Estimates for ideal, clean interfaces

Within estimated r²SCAN+rVV10, iron(100)/LuNiSb(100) (remark: this method failed a lab check: work of separation) is found to have a work of separation W_sep of 2.7 J/m2.
Within estimated r²SCAN+rVV10, Cu2CdSnTe4(101)/zinc fluoride (110) is found to have a work of separation W_sep of 0.7 J/m2.
Within estimated r²SCAN+rVV10, YNi2(111)/Y5Si3(0001) is found to have a work of separation W_sep of 3.2 J/m2.
YPo(100)/zirconium disilicide (010) was studied in estimated r²SCAN+rVV10, where its work of separation W_sep equals 2.2 J/m2.
Within estimated r²SCAN+rVV10, ErMg(111)/holmium(0001) is found to have a work of separation W_sep of 2.4 J/m2.
diyttrium carbide (0001)/cadmium(0001) was studied in estimated r²SCAN+rVV10, where its work of separation W_sep equals 2 J/m2.
Within estimated r²SCAN+rVV10, B13C2(01-15)/LuMg(110) is found to have a work of separation W_sep of 4 J/m2.
Within estimated r²SCAN+rVV10, thulium(0001)/hafnium(10-11) is found to have a work of separation W_sep of 3.1 J/m2.
Within estimated r²SCAN+rVV10, rhenium(10-10)/hexagonal niobium nitride (10-11) is found to have a work of separation W_sep of 4.6 J/m2.
lead(001) on a dinickel boride (112) substrate was studied in estimated r²SCAN+rVV10 (remark: this method has passed no lab check, and failed one on pairs that react), where its work of separation W_sep equals 2.2 J/m2.
Within estimated r²SCAN+rVV10, zirconium tritelluride (10-1)/copper antimony disulfide (001) (remark: this method failed a lab check: work of separation) is found to have a work of separation W_sep of 0.4 J/m2.
Within estimated r²SCAN+rVV10, Im-3m Nb(100) on Pm-3m TmAu(110) is found to have a work of separation W_sep of 2.9 J/m2.
Within estimated r²SCAN+rVV10, palladium(111)/BiTi8O7(010) is found to have a work of separation W_sep of 3.4 J/m2.
Within estimated r²SCAN+rVV10, lanthanum gallate (110)/cobalt aluminate (111) is found to have a work of separation W_sep of 2.6 J/m2.
F-43m ScNiSb(100) on Pm-3m BaSnO3(100) was studied in estimated r²SCAN+rVV10, where its work of separation W_sep equals 2.2 J/m2.
YbIn(110)/monoclinic molybdenum dioxide (100) was studied in estimated r²SCAN+rVV10, where its work of separation W_sep equals 2 J/m2.